Surrogate-model predictions for possibly hypothetical materials (not simulated directly).

ML-r²SCAN+rVV10 run on cesium mercury iodide (CsHgI3) (Ccc2, #37) finished: hole effective mass = 1.04 m0
ML-r2SCAN run on Al3Ca3O14Pb2Ta (R-3, #148) finished: hole effective mass = 5.2 m0
ML-r²SCAN+rVV10 run on Cs2Na6RbSe12Ta3 (Fd-3, #203) finished: hole effective mass = 4.1 m0
ML-r²SCAN+rVV10 run on C26H20N2O6 (P-1) finished: hole effective mass = 8.1 m0
ML-r²SCAN+rVV10 run on barium magnesium manganese sulfide (BaMgMnS3) (Cmcm, #63) finished: hole effective mass = 3.01 m0
ML-r2SCAN run on B2O4Sr (Pccn, #56) finished: hole effective mass = 3.8 m0
ML-r²SCAN+rVV10 run on francium potassium silver telluride (FrKAgTe) (P2/c, #13) finished: hole effective mass = 1.35 m0
ML-r2SCAN run on CdClO4Tc (C2/m, #12) finished: hole effective mass = 5.1 m0
ML-r2SCAN run on aluminum scandium nitride (AlSc2N3) (P-3m1, #164) finished: hole effective mass = 0.61 m0
ML-r²SCAN+rVV10 run on yttrium scandium sulfide (YScS3) (C2, #5) finished: hole effective mass = 0.80 m0
ML-r2SCAN run on strontium calcium manganese oxide (Sr24Ca7MnO32) (R3m, #160) finished: hole effective mass = 17.9 m0
ML-r²SCAN+U run on Cs7Cu2O8 (C2/m) finished: hole effective mass = 10.2 m0